Surrogate-model predictions

At the ML-estimated r2SCAN+rVV10 level, cubic Ca(111) on hexagonal YCu5(0001) shows a work of interfacial separation of 2.24 J/m^2.
At the ML-estimated r2SCAN+rVV10 level, I41/amd MoB(001) on I41/amd ScVO4(110) (remark: this method failed a lab check: work of separation) shows a work of interfacial separation of 1.3 J/m^2.